Machine-learning estimates, not calculations

ML-predicted r2SCAN+rVV10 gives the ThIr$_{5}$(11$\bar{2}$1) (P6/mmm)/In(101) (I4/mmm) interface an ideal work of separation (W$_{sep}$) of 2.98 J m⁻².

ML-predicted r2SCAN+rVV10 gives P6/mmm YB2(10-11) on I4/mmm Gd2BiO2(101) an ideal work of separation (W$_{sep}$) of 1.67 J m⁻².